Estimated by a model fitted to DFT

diamond cubic Si [Fd-3m], Cu_i defect adjacent to substitutional S on the Si site by ML-HSE06 => fixed-charge binding energy (q = +1) 0.94 eV
alpha-quartz SiO2, Si vacancy paired with interstitial Cu by surrogate HSE06 => reaction energy gain for v_Si(-2) + Cu_i(+1) → v_Si–Cu_i(-1) 5.23 eV
wurtzite GaN [P63mc], Be_Ga-P_Ga complex by ML-HSE06 => equilibrium binding energy at the valence band's top 0.6 eV
monoclinic ZrO2, Si on Zr's site next to interstitial C by ML-estimated HSE06 => pair binding energy (Si_Zr(0) + C_i(-2) → Si_Zr–C_i(-2)) 1.63 eV